{"formula": "B4H8N3Sb", "sg": "P21/m", "xc": "ML-r2SCAN+rVV10", "G [GPa]": 7.3}
{"formula": "Zn2Ga2O5", "sg": "C2221", "xc": "ML-DFT (r2SCAN)", "hole effective mass [m_0]": 2.90}
{"formula": "Fe4Pt15Zn", "sg": "P4/mmm", "xc": "ML-DFT (r2SCAN)", "bulk modulus [GPa]": 245}
{"formula": "amorphous Hf0.8Al0.2O1.16N0.5 on Ge", "xc": "ML-r2SCAN with hybrid band edges", "remark": "a learned potential made the glass; this method failed a lab check", "barrier height for electrons going from the semiconductor to the insulator [eV]": 2.05}